Machine-learning estimates, not calculations

estimated r²SCAN+rVV10 run on iron disulfide (100) with a sodium azide (01-12) overlayer finished: ideal work of separation (W_sep) = 0.49 J m⁻²
estimated r²SCAN+rVV10 run on calcium sulfate (100) with a calcium fluoride (111) overlayer finished: ideal work of separation (W_sep) = 0.45 J m⁻²
estimated r²SCAN+rVV10 run on Pd13Te3(100) with an indium monotelluride (100) overlayer finished: ideal work of separation (W_sep) = 2.04 J m⁻²
estimated r²SCAN+rVV10 run on GeAsSe(001) with a TiW(100) [bcc (100)] overlayer (remark: this method failed a lab check: work of separation) finished: ideal work of separation (W_sep) = 2.92 J m⁻²
estimated r²SCAN+rVV10 run on TiRe(111) with a Cu3Au(111) overlayer finished: ideal work of separation (W_sep) = 3.79 J m⁻²
estimated r²SCAN+rVV10 run on Pm-3m BaSnO3(110) on P-4m2 InGaAs2(100) [zincblende (110)] finished: ideal work of separation (W_sep) = 1.39 J m⁻²
estimated r²SCAN+rVV10 run on zinc gallium selenide (100) with a CZTS(100) overlayer finished: ideal work of separation (W_sep) = 1.08 J m⁻²
estimated r²SCAN+rVV10 run on scandium vanadate (101) with a cadmium telluride (110) overlayer finished: ideal work of separation (W_sep) = 0.42 J m⁻²
estimated r²SCAN+rVV10 run on Pnma BaCu2Se2(001) on Pmn21 Cu2ZnSiS4(110) finished: ideal work of separation (W_sep) = 0.79 J m⁻²
estimated r²SCAN+rVV10 run on titanium diantimonide (101) with a rhodium monotelluride (10-10) overlayer finished: ideal work of separation (W_sep) = 1.04 J m⁻²
estimated r²SCAN+rVV10 run on BaCu2Se2(100) with a vanadium dihydride (110) overlayer (remark: this method failed a lab check: work of separation) finished: ideal work of separation (W_sep) = 1.73 J m⁻²
estimated r²SCAN+rVV10 run on aluminum(111) with a vanadium monoboride (010) overlayer finished: ideal work of separation (W_sep) = 4.42 J m⁻²
estimated r²SCAN+rVV10 run on nickel monosilicide (011) with a thallium(10-10) overlayer finished: ideal work of separation (W_sep) = 1.48 J m⁻²
estimated r²SCAN+rVV10 run on ScAlN2(100) [wurtzite (11-20)] with a tin(100) overlayer (remark: this method failed a lab check: work of separation) finished: ideal work of separation (W_sep) = 1.23 J m⁻²
estimated r²SCAN+rVV10 run on palladium(110) with a Hf3AlN(010) overlayer finished: ideal work of separation (W_sep) = 5.61 J m⁻²
estimated r²SCAN+rVV10 run on scandium dodecaboride (100) with a Hf5Si3(10-10) overlayer finished: ideal work of separation (W_sep) = 4.62 J m⁻²